This document contains no calculations or measurements, only machine-learned estimates of what each named method would give. Some random noise has been added.

ML-HSE06 predicts the overall cluster binding energy (all species neutral, positive when more stable than the fully separated parts) for a cluster of two Te and one Zn substituted next to a vacancy in Ge (germanium) to be about 5.88 eV.
Here the segregation energy per atom (most stable interface position minus a position inside the semiconductor) for an extra W atom between lattice sites at the interface that SiGe(001) forms with a-SrO (remark: an idealized interface; a learned potential made the glass) is given by ML-r2SCAN as -0.5 eV.
As for the (N_i + N_Si) complex in Si, the association energy for neutral pair from neutral constituents (positive if bound) with ML-HSE06 comes out at 2.0 eV.
In the ML-HSE06 description of N on O's site next to N on O's site in alpha-SnO (P4/nmm), the association energy (isolated defects minus complex) for neutral pair from neutral constituents is 0.2 eV.
Note on the (P<sub>Sn</sub>–Pd<sub>i</sub>) defect complex in rutile SnO<sub>2</sub> (P4<sub>2</sub>/mnm): pairing energy (energy cost of separating the pair) for neutral defects with ML-HSE06 is about 2.1 eV.
Evaluating the pair binding energy (neutral pair from neutral constituents, energy released on pairing) for Bi on Si's site next to W on Si's site in zinc-blende SiGe (F-43m, an ordered alloy) with ML-HSE06 gives 1.14 eV.
The predicted relaxed separation work (lower of the values for leaving the impurity on the film or on the substrate) for the Cu<sub>3</sub>Au(111)-on-TiO<sub>2</sub>(110) (rutile type) interface carrying S at 12.5 atoms per nm² (remark: this method failed a lab check: a work of adhesion's change between two substrates), using ML-r2SCAN+rVV10, is about 0.38 J m⁻².
Estimated interface segregation energy for the YSi/Ge(110) interface with a single P atom replacing Ge (remark: an idealized interface) (ML-r2SCAN): -1.5 eV.
If ML-HSE06 is used for Sc on B's site next to interstitial Nb in cubic BAs (F-43m), the resulting pairing energy (> 0 is attractive) for neutral pair from neutral constituents is 2.38 eV.
ML-r2SCAN puts the interface segregation energy (lowest-energy interface site minus semiconductor bulk site) for Al at a site normally held by Si at the interface between a-Al<sub>0.6</sub>Hf<sub>0.4</sub>O<sub>1.7</sub> and SiGe(001) (remark: an idealized interface; a learned potential made the glass) at about -1.0 eV.
For Au<sub>2</sub>Ga on Ge(001) with a single Mo interstitial at the interface (remark: an idealized interface), the interfacial segregation energy (energy at the preferred interface site, taking the semiconductor interior as zero) expected from ML-r2SCAN is about -2.30 eV.
Turning to the Ta–Na complex (Taᵢ–Naᵢ) in Si-I, the ML-HSE06 binding energy of the complex (neutral pair from neutral constituents, isolated defects minus complex) amounts to 0.8 eV.
What does ML-HSE06 give for the attachment energy (one extra neutral interstitial joining a neutral cluster, positive if bound) of the Zr interstitial attached to a vacancy whose nearest neighbours include two P in diamond-cubic Ge (Fd-3m)? 3.5 eV.
In the case of the PtIn<sub>2</sub>/Si(001) interface with a single Ru interstitial (remark: an idealized interface), the interfacial segregation energy (energy at the preferred interface site, taking the semiconductor interior as zero) from ML-r2SCAN is -2.0 eV.
Based on ML-HSE06, the binding energy (positive if they attract) (between neutral defects) for the Nb–Mn complex (Nbᵢ–Mnᵢ) in cuprite (Cu₂O) is estimated at 2.8 eV.
The ML-HSE06 data give the binding energy (positive if they attract) (between neutral defects) for a vacancy of Ga next to Ge on In's site in CuAu-I ordered InGaAs2 (P-4m2, an ordered alloy) as about 0.66 eV.
The E_bind for neutral defects (positive if bound) for the (Be_{Ti}–F_{O}) defect complex in rutile (TiO2), according to ML-HSE06, is 4.0 eV.
